Estimates from a network trained on simulations for possibly hypothetical materials:

crystal & symmetry & system & theory & remark & result \\
\hline
Ag3Cu2Se4 & P-1 & (01-2) surface & ML-DFT (r2SCAN) & - & r²SCAN ΔE_ads(O) 1.97 eV \\
Ag5(HF2)2F8 & C2/m & (001) surface, from the bulk band edges & ML-hybrid DFT (HSE06) & - & valence band maximum below the vacuum level 8.68 eV \\
MoTe2 monolayer/Zr0.9Y0.1O1.19N0.51 interface & - & - & ML-r2SCAN with hybrid band edges & a learned potential made the glass; this method failed a lab check & conduction band discontinuity (Zr0.9Y0.1O1.19N0.51 minus MoTe2) 1.28 eV \\
Sm4Er6Mn5Ge5S25 & I4/mcm & - & ML-DFT (r2SCAN) & 4f levels left out & estimated energy band gap 0.91 eV \\
CuInSnSe4 & I-4 & neutral point defect v_Cu, Cu-rich regime & ML-DFT (r2SCAN) & - & E_form 0.81 eV \\
BaTaReO7 & R-3 & - & ML-DFT (r2SCAN) & - & average LTC at 300 K excluding isotope scattering, from r2SCAN Boltzmann transport calculations 1.48 W/mK \\
NbAl3–Ge(001) interface & - & - & ML-r2SCAN with HSE06 band edges & this method failed a lab check & n-type Schottky barrier height 0.48 eV \\
Zr2(CN2)F6 & P4_2/mcm & - & ML-r2SCANh & - & total (electronic + ionic) dielectric constant 9.0 \\
Fe3Si20MoPt4W8 & Pmm2 & - & ML-DFT (r2SCAN) & - & shear modulus μ 148 GPa \\
AlxGa1−xSb (x = 0.8125)/InSb interface, pseudomorphic on InAs(001) & - & - & ML-HSE06 + SOC & this method failed a lab check & VBO (Al0.8125Ga0.1875Sb − InSb) -0.65 eV \\
SrSn7Br16(10-11) & R-3 & from the bulk band edges & ML-r2SCAN+rVV10 & - & valence band maximum below the vacuum level 6.44 eV \\
HfFe14Ge24 & I4/mmm & - & ML-DFT (r2SCAN) & - & incompressibility 121 GPa \\
Cu2B2SeS3 & C2 & point defect P_Se, under the most favorable growth conditions for the defect & ML-r2SCAN with HSE06 band edges & further charges may be stable & formation energy with the Fermi level at midgap 0.48 eV \\
TlHg6Se4Br5 & I4/m & - & ML-r2SCAN+rVV10 & - & m_e* 0.42 m₀ \\
NaNbO3/Ba0.5Sr0.5Zr0.75Sn0.25O3 interface, pseudomorphic on SrTiO3(001) & - & - & an ML model of a dielectric-dependent hybrid + SOC & this method failed a lab check & CBO (Ba0.5Sr0.5Zr0.75Sn0.25O3 − NaNbO3) 2.37 eV \\
LuGaO3(001) & Pnma & - & ML-DFT (r2SCAN) & - & DFT-r2SCAN CO adsorption energy -0.84 eV \\
Ba2Cu2ThTe5(31-1) & C2/m & - & ML-r2SCAN+rVV10 & - & surface energy σ 0.46 J/m² \\
YMg5Si(112) & P4/nmm & - & ML-DFT (r2SCAN) & - & surface energy σ 0.85 J/m² \\
amorphous Y0.6Be0.4O1.3 on 3C-SiC & - & - & ML-r2SCAN with hybrid band edges & a learned potential made the glass; this method failed a lab check & conduction band discontinuity (Y0.6Be0.4O1.3 minus 3C-SiC) 3.10 eV \\
Sc(0001) on RuO2(110) (rutile structure) & - & - & ML-r2SCAN+rVV10 & this method failed a lab check & ideal work of separation (W_sep) 5.85 J/m² \\
Cu2SiTe3 & Cc & - & ML-DFT (r2SCAN) & - & ε_∞ (r2SCAN) 14.5 \\
Re3Al & Pm-3n & (110) surface & ML-DFT (r2SCAN) & - & vacuum work function 4.67 eV \\
amorphous Si39Ta40La21 oxynitride with 40% N & - & - & an ML model of a learned potential & - & specific mass 5.94 g/cm³ \\
RuAl(110) on Li2O(110) (antifluorite structure) & - & - & ML-r2SCAN+rVV10 with HSE06 band edges & - & n-type Schottky barrier height 3.41 eV \\